Surrogate-model predictions

anatase TiO2 (I41/amd), Ag on Ti's site next to B on Ti's site | surrogate HSE06 hybrid DFT | pairing energy for (Ag_Ti-B_Ti)¹⁻ from Ag_Ti⁰ + B_Ti¹⁻ (positive means attraction): 0.92 eV
zircon-type ZrSiO4, migration of the Sb interstitial, q = -1 | ML-estimated r2SCAN meta-GGA | migration barrier: 0.47 eV
sinoite (Si2N2O), Ni-In pair (Ni_i–In_Si) | ML-estimated HSE06 hybrid DFT | pairing energy for (In_Si-Ni_i)¹⁺ from In_Si⁰ + Ni_i¹⁺ (positive means attraction): 1.48 eV
Ga1 N1, vacancy-Hf pair (Va_Ga–Hf_Ga) | ML-estimated HSE06 hybrid DFT (remark: shallow levels aren't counted) | (2-/1-) level relative to the valence band maximum: 1.83 eV
h-BN, P-F pair (P_N–F_N) | ML-estimated HSE06 hybrid DFT | pairing energy for neutral pair from neutral constituents (positive means attraction): 1.27 eV
corundum Al2O3, migration of the Nb interstitial, q = +3 | estimated r2SCAN meta-GGA | migration barrier: 3.46 eV
hexagonal La2O3 (P-3m1, trigonal), vacancy-C pair (Va_O–C_O) | ML-estimated HSE06 hybrid DFT | pairing energy for (C_O-Va_O)⁴⁻ from C_O²⁻ + Va_O²⁻ (positive means attraction): -0.2 eV
β-Ga2O3 (C2/m, monoclinic), Ga-F pair (Ga_i–F_O) | ML-predicted HSE06 hybrid DFT (remark: shallow levels aren't counted) | (2+/4+) level's depth below the conduction band minimum: 1.14 eV
Al1 N1, Fe-Sn pair (Fe_i–Sn_Al) | ML-HSE06 hybrid DFT (remark: shallow levels aren't counted) | (0/1+) level's depth below the conduction band minimum: 1.34 eV
rutile SnO2 (P42/mnm, tetragonal), Ga-B pair (Ga_Sn–B_Sn) | ML-HSE06 hybrid DFT (remark: shallow levels aren't counted) | (0/1+) level relative to the valence band maximum: 0.5 eV
Ca1 F2 (Fm-3m, cubic), vacancy-Ta pair (Va_F–Ta_Ca) | ML-estimated HSE06 hybrid DFT (remark: shallow levels aren't counted) | (3+/4+) level relative to the valence band maximum: 3.76 eV
HfO2 (Pca21), interstitial H next to interstitial N | ML-predicted HSE06 hybrid DFT | pairing energy for (H_i-N_i)³⁺ from H_i¹⁺ + N_i²⁺ (positive means attraction): -0.12 eV
tetragonal ZrO2, migration of the Pd interstitial, q = +2 | ML-estimated r2SCAN meta-GGA | migration barrier: 2.19 eV
4H-SiC (P63mc), Fe on C's site next to vanadium (V, which isn't a vacancy) on Si's site | ML-estimated HSE06 hybrid DFT (remark: shallow levels aren't counted) | (1+/2+) level relative to the valence band maximum: 0.47 eV
HfZrO4 (Pc), Lu on Zr's site next to Mg on Zr's site, an ordered alloy | surrogate HSE06 hybrid DFT | pairing energy for (Lu_Zr-Mg_Zr)¹⁺ from Lu_Zr⁰ + Mg_Zr¹⁺ (positive means attraction): 0.97 eV
C (Fd-3m), B on C's site next to In on C's site | ML-HSE06 hybrid DFT (remark: shallow levels aren't counted) | (0/1+) level relative to the valence band maximum: 0.7 eV